formula, space group, theory, resistivity times mean free path [×10⁻¹⁶ Ω m²]
CaY5ZnCu3, P4/mmm, ML-r²SCAN, 18.7
Ba2Mn14Mo2N5, P4/mmm, ML-r²SCAN, 33.9